Machine-learning estimates, not calculations

monoclinic ZrO2, C interstitial paired with a K interstitial
functional: ML-estimated HSE06
remark: shallow levels aren't counted
ε(+1/-1) above the valence band maximum: 3.35 eV